Surrogate-model predictions

[surrogate HSE06] monoclinic ZrO2, oxygen vacancy paired with a F_i interstitial: binding energy (Fermi level at the conduction band's bottom) = 0.51 eV
[estimated HSE06] SiGe, ordered as zinc blende (the real alloy is random), extra, interstitial chromium atom beside tungsten on the silicon site: binding energy when E_F lies at the valence band's top = -0.02 eV
[ML-estimated HSE06] bixbyite In2O3, Ga_O-Na_i complex: complex binding energy with E_F at the host's own trapped hole's level = -2.53 eV
[estimated HSE06] fluorite CaF2, nearest-neighbor pair of a Cr atom at an interstitial site and Ba on the Ca site: binding energy associated with Ba_Ca(0) + Cr_i(+3) → Ba_Ca–Cr_i(+3) = 0.16 eV
[ML-estimated HSE06] silicon, In_Si-Zn_Si complex: binding energy when E_F lies at mid-gap = 0.84 eV
[ML-HSE06] zircon-type ZrSiO4, complex of iron at a zirconium site and germanium on the silicon site: binding energy (positive if they attract) (Fe_Zr(-1) + Ge_Si(0) → Fe_Zr–Ge_Si(-1)) = 0.09 eV
[ML-predicted HSE06] germanium, nearest-neighbor pair of interstitial Cl and an Al atom occupying a Ge site: complex binding energy with E_F at the valence band's top = 0.9 eV
[estimated HSE06] monoclinic HfO2 in P21/c, N_O substitution next to a hafnium atom at an interstitial site: binding energy (positive if they attract) (Fermi level at the host's own trapped hole's level) = -3.72 eV
[ML-HSE06] α-Al2O3, Hf on Al's site next to interstitial C: stabilization energy of the pair in Hf_Al(-1) + C_i(-2) → Hf_Al–C_i(-3) = 1.63 eV
[ML-estimated HSE06] 4H-SiC in P63mc, N_C substitution beside Cl at a C site: association energy for Cl_C(0) + N_C(+1) → Cl_C–N_C(+1) = 0.28 eV
[ML-predicted HSE06] HfZrO4 in Pc, nearest-neighbor pair of Mg in place of one Hf atom and Cu on the Zr site, an ordered alloy: fixed-charge binding energy (q = -5) = -0.61 eV
[ML-predicted HSE06] wurtzite ZnO, La atom occupying a Zn site next to a F interstitial: complex binding energy for total charge +1 = 0.56 eV